Values estimated by a neural network for possibly hypothetical materials (not first-principles results)

| compound | space group | case | functional | remark | result |
|---|---|---|---|---|---|
| amorphous 44.9GeO2·30.6TiO2·22.4TeO2·2Ga2O3 | - | - | ML-r2SCAN+rVV10 | a learned potential made the glass | formation energy per atom (E_form) -2.05 eV/atom |
| ScPd2Ga on top of Ga2AsP (001) | - | - | ML-r²SCAN | - | interface energy 0.59 J/m² |
| Pnma Ca2Ge(100) on P42/mnm TiO2(100), fit 2 | - | - | ML-r2SCAN+rVV10 with HSE06 band edges | - | ΔEv (Ca2Ge relative to TiO2) 3.19 eV |
| zirconium manganese carbide ZrMnC2 | P6_3/mmc | - | ML-r²SCAN | - | bare plasma frequency ωpl 2.52 eV |
| hexagonal HfB2 (0001) grown on tetragonal CuInSe2 (101) | - | - | ML-r2SCAN+rVV10 | this method failed a lab check | work of separation (WoS) 2.96 J/m² |
| erbium cobalt arsenide ErCoAs | Amm2 | - | ML-r²SCAN | - | modulus of elasticity in shear 66 GPa |
| Na6Cd2Ni3ClF15 | Pbam | - | ML-r2SCAN+U and HSE06 | - | ε_inf 2.18 |
| Sr0.5Pb0.5TiO3/PbTiO3 on SrGeO3(001) | - | - | an ML model of a dielectric-dependent hybrid + spin-orbit coupling | this method failed a lab check | ΔEc (PbTiO3 relative to Sr0.5Pb0.5TiO3) -0.13 eV |
| RaRh2As2 | I4/mmm | Ra migration by the vacancy mechanism, path: the easiest | ML-r2SCAN on a learned potential's paths | - | diffusion energy barrier 1.25 eV |
| amorphous Al52Hf28La20 oxynitride with 14% N | - | - | ML-r²SCAN | a learned potential made the glass | dielectric constant κ (static) 15.6 |
| nickel technetium oxide NiTcO3 | R-3 | (01-12) facet, from the bulk band edges | ML-r²SCAN | - | valence band maximum below the vacuum level 5.37 eV |
| amorphous Zr0.62Ti0.23Y0.15O0.77N0.77 | - | - | ML-r2SCAN+rVV10 | a learned potential made the glass | E 144 GPa |